monoclinic Cu2O8TeZr (P2/m)
functional: ML-r2SCAN+U
average sound velocity: 3.7 km s⁻¹